{"formula": "Mg(0001)/RhSi(110)", "xc": "ML-r2SCAN+rVV10", "remark": "this method failed a lab check", "reversible work per unit area to separate the interface into two free surfaces [J m⁻²]": 2.08}
{"formula": "zircon-type gadolinium(III) arsenate", "case": "As_i", "xc": "ML-r2SCAN with HSE06 band edges", "remark": "further charges may be stable", "(0/−1) thermodynamic transition level above the valence band edge [eV]": 4.32}
{"formula": "Ta1 Ti1", "sg": "P63/mmc", "xc": "ML-DFT (r2SCAN)", "remark": "without LO-TO splitting", "highest Γ-point phonon frequency [cm-1]": 244}
{"formula": "Cd3 O10 Se3", "sg": "P21", "xc": "ML-DFT (r2SCAN)", "effective mass of electrons [m_0]": 1.22}